At the ML-r2SCAN level, Ti3CoAg2C3 in Pm shows an estimated band gap of 0.0 eV.
At the ML-r2SCAN level, the (0 1 0) surface plane of WNiCa$_2$O$_6$ in P2$_1$/c shows an adsorption energy of O by r2SCAN of 2.2 eV.